Estimated by a model fitted to DFT

Within estimated r2SCAN+rVV10, Zr(0001)/TiAl-terminated antiperovskite-structured Ti3AlN(111) (remark: this method has passed no lab check, and failed one on pairs that react) is found to have a work of separation of 3.9 J/m².

SrH2(100) (Pnma) on top of CuSbS2(100) (Pnma) was studied in estimated r2SCAN+rVV10, where its work of separation equals 1 J/m².

Within estimated r2SCAN+rVV10, Pt(110) (Fm-3m) on top of Ca4P2O(110) (I4/mmm) (remark: this method failed a lab check: work of separation) is found to have a work of separation of 2.7 J/m².

Ra(110) (Im-3m) on top of NiGe(101) (Pnma) was studied in estimated r2SCAN+rVV10, where its work of separation equals 1.8 J/m².

P-62m TaN(10-11) on I-4 Ti3Ge(110) was studied in estimated r2SCAN+rVV10, where its work of separation equals 3.6 J/m².

TiTe2(0001) (P-3m1) on top of CoGe(100) (C2/m) was studied in estimated r2SCAN+rVV10, where its work of separation equals 0.8 J/m².

Within estimated r2SCAN+rVV10, NbAs(001) (I41md) on top of Ti3AlC(111) (Pm-3m) is found to have a work of separation of 4.1 J/m².

Nb2Se(100) (C2/m) on top of AlP(110) (F-43m) was studied in estimated r2SCAN+rVV10 (remark: this method failed a lab check: work of separation), where its work of separation equals 1.1 J/m².

Ti2C(111) (Fd-3m) on top of W(110) (Im-3m) was studied in estimated r2SCAN+rVV10, where its work of separation equals 5.9 J/m².

V2AlC(0001) (P63/mmc) on top of Na(110) (Im-3m) was studied in estimated r2SCAN+rVV10, where its work of separation equals 1.6 J/m².

Within estimated r2SCAN+rVV10, I4/mmm Ba2ZrO4(001) on F-43m CdTe(100) is found to have a work of separation of 0.6 J/m².

ThN(111) (Fm-3m) on top of ZrTe(10-10) (P-6m2) was studied in estimated r2SCAN+rVV10, where its work of separation equals 1.9 J/m².